Machine-learning estimates, not calculations

compound & method & remark & result \\
\hline
Fd-3m LaMg2(111) on I4/mcm Hf2Ge(211) & estimated r2SCAN+rVV10 & - & ideal work of separation (W_sep) 2.32 J/m² \\
MnP-type NiSi(111)–Cd(0001) interface & estimated r2SCAN+rVV10 & this method has passed no lab check, and failed one on pairs that react & separation work 1.6 J/m² \\
AgLaOS(102) (P4/nmm) deposited on CsH(100) (Fm-3m) & estimated r2SCAN+rVV10 & - & ideal work of separation (W_sep) 0.58 J/m² \\
TiNiSn(100) (F-43m) deposited on CoAl2O4(100) (Fd-3m) & estimated r2SCAN+rVV10 & - & ideal work of separation (W_sep) 2.79 J/m² \\